Estimates, from a fitted model

For each compound: ML-estimated highest optical phonon frequency [cm⁻¹]; ML-estimated θ_D [kelvin]; ML-estimated bulk modulus [GPa]
Li2Cu2SeO6: 905, 407, 66
SmNO4: 1335, 362, 81
NaPN2O6: 1658, 310, 22.8
Zn0.1Mn2.9O4: 663, 491, 168
GdCr4Co3O12: 702, 597, 211
MnCF6 (#148): 1197, 274, 12.2
Na2In2Pt: 222, 203, 47.1
Sc2ZnFeS5: 392, 343, 77